| Crystal | Symmetry | Case | Method | Remark | Result |
|---|---|---|---|---|---|
| R-3c ScBO3(10-11) on Fm-3m Be2C(111), fit 2 | - | - | ML-r²SCAN+rVV10 with HSE06 band edges | - | VBO (ScBO$_{3}$ relative to Be$_{2}$C) -4.64 eV |
| bilayer PbS | - | - | ML-r²SCAN+rVV10 | this method failed a lab check | energy per unit area required to separate the layers 0.388 J/m2 |
| Pu(BH$_{4}$)$_{3}$ | Fm$\bar{3}$c | - | ML-DFT (r2SCAN) | - | hole effective mass 17.0 mₑ |
| Fm-3m Rb2Te(110) on P-4m2 InGaP2(100) [zincblende (110)] | - | - | ML-r²SCAN+rVV10 with HSE06 band edges | - | VBO (Rb$_{2}$Te relative to InGaP$_{2}$) -0.73 eV |
| V$_{8}$CuPd$_{24}$Rh$_{3}$ | C2/m | - | ML-DFT (PBEsol) | - | room-temperature resistivity 67 μΩ·cm |
| Sr$_{4}$Ag$_{4}$Bi$_{4}$Te$_{9}$S$_{3}$ | Ibam | - | ML-r²SCAN+rVV10 | - | formation enthalpy -0.84 eV/atom |
| In$_{x}$Ga$_{1-x}$As (x = 0.5625)/Cd$_{0.9375}$Mg$_{0.0625}$S$_{0.875}$Se$_{0.125}$ interface, pseudomorphic on InP(001) | - | - | ML-HSE06+SOC | this method failed a lab check | VBO (In$_{0.5625}$Ga$_{0.4375}$As relative to Cd$_{0.9375}$Mg$_{0.0625}$S$_{0.875}$Se$_{0.125}$) 1.31 eV |
| TmV5B12 | Immm | - | ML-DFT (r2SCAN) | 4f levels left out | estimated E$_{gap}$ 0.00 eV |
| C$_{14}$H$_{11}$Br$_{6}$N$_{2}$SP | P$\bar{1}$ | - | ML-r²SCAN+rVV10 | - | electron effective mass 5.8 mₑ |
| (10$\bar{1}$0)-oriented Ti$_{4}$Ga$_{4}$CN$_{3}$ surface | P$\bar{6}$m2 | - | ML-RPBE | - | ΔE_O (RPBE) -1.17 eV |
| Tl2PuSbSe4 | P42/mnm | - | ML-r²SCAN+rVV10 | - | electron effective mass 0.78 mₑ |
| BeCa$_{3}$O$_{4}$ | Cmmm | - | ML-r²SCANh | - | formation enthalpy -3.02 eV/atom |
| CoSc5N4 | C2/m | (100) surface | an ML model of the study of adsorption in HSE06 (starting from r²SCAN+rVV10's structures) | - | adsorption energy E$_{ads}$ of CO calculated with the HSE06 hybrid functional -3.11 eV |
| amorphous As44S56 | - | - | ML-r²SCAN+D3 | a learned potential made the glass | estimated bandgap energy with band tails omitted 2.04 eV |
| Al0.6875Ga0.3125N/In0.375Al0.5Ga0.125N on GaN(0001) | - | - | ML-HSE06+SOC | this method failed a lab check | VBO (Al$_{0.6875}$Ga$_{0.3125}$N relative to In$_{0.375}$Al$_{0.5}$Ga$_{0.125}$N) -0.54 eV |
| (001)-oriented KBi(SO$_{3}$)$_{2}$ surface | P$\bar{4}$2$_{1}$c | - | ML-DFT (r2SCAN) | - | surface energy γ 0.26 J/m2 |
| Y$_{2}$ZnNiO$_{6}$ | R$\bar{3}$ | - | ML-hybrid DFT (HSE06) | - | high-frequency dielectric constant 6.32 |
| Ce$_{3}$Tl$_{4}$Cu$_{2}$Se$_{9}$ | R$\bar{3}$m | - | ML-r²SCAN+rVV10 | without LO-TO splitting | highest Γ-point phonon frequency 218 cm^-1 |
| Na$_{3}$AgO$_{2}$ (001)/germanium monosulfide (100) junction | - | - | ML-r²SCAN+rVV10 with HSE06 band edges | - | VBO (Na$_{3}$AgO$_{2}$ relative to GeS) -0.05 eV |
| Fm-3m Al(111) on Cmc21 BaZnF4(110) | - | - | ML-r²SCAN+rVV10 with HSE06 band edges | this method failed a lab check | electron injection barrier 1.96 eV |
| MnNbSe$_{4}$ | C2/m | - | ML-r²SCAN+rVV10 | - | estimated E$_{gap}$ 0.00 eV |
| BaNa4SrGe2O8 | Fdd2 | - | ML-r²SCAN+rVV10 | - | isotopically pure average lattice thermal conductivity at 300 K (r2SCAN, BTE) 1.36 W/(m K) |
| Bi$_{2}$CuInO$_{6}$ | C2/m | - | ML-r²SCAN+rVV10 | - | hole effective mass 2.14 mₑ |
| PtW$_{2}$Cr$_{3}$ | P4/mmm | - | ML-DFT (r2SCAN) | - | shear modulus 107 GPa |
| Zn0.5625Cd0.4375Se/Al0.125Ga0.875As0.625Sb0.375 on Mg0.625Cd0.375Se(001) | - | - | ML-HSE06+SOC | this method failed a lab check | VBO (Zn$_{0.5625}$Cd$_{0.4375}$Se relative to Al$_{0.125}$Ga$_{0.875}$As$_{0.625}$Sb$_{0.375}$) -1.16 eV |
| amorphous Ti$_{0.25}$In$_{0.07}$Te$_{0.37}$Se$_{0.31}$ | - | - | ML-r²SCAN+rVV10 | a learned potential made the glass | per-atom formation energy -0.61 eV/atom |
| Fe in Cu at 700 K | - | - | ML-DFT (r2SCAN) | - | ΔG$_{seg}$ (bulk → GB) -0.14 eV |
| Hf$_{2}$Te$_{6}$IrPd$_{9}$ | Cmcm | neutral iridium vacancy, under iridium-rich conditions | ML-DFT (r2SCAN) | - | ΔE$_{f}$ 0.62 eV |
| silver tantalate/Sr$_{0.5}$Pb$_{0.5}$Hf$_{0.75}$Ti$_{0.25}$O$_{3}$ interface, pseudomorphic on BaTiO$_{3}$(001) | - | - | an ML model of a dielectric-dependent hybrid+SOC | this method failed a lab check | VBO (AgTaO$_{3}$ relative to Sr$_{0.5}$Pb$_{0.5}$Hf$_{0.75}$Ti$_{0.25}$O$_{3}$) -0.38 eV |
| amorphous Hf$_{0.62}$Zr$_{0.26}$Ta$_{0.12}$O$_{2.06}$ | - | - | ML-r²SCAN with HSE06's shift | a learned potential made the glass; this method failed a lab check | estimated optical band gap E$_{g}$ from the Tauc plot 5.03 eV |
| Co$_{0.54}$Al$_{0.24}$Hf$_{0.14}$P$_{0.08}$ glass | - | - | ML-DFT (r2SCAN) | a learned potential made the glass; the modulus is about 15% above a fully relaxed glass's | E 155 GPa |
| amorphous Lu$_{0.56}$P$_{0.19}$Te$_{0.05}$Se$_{0.2}$ | - | - | ML-r²SCAN+rVV10 | a learned potential made the glass | per-atom formation energy -1.37 eV/atom |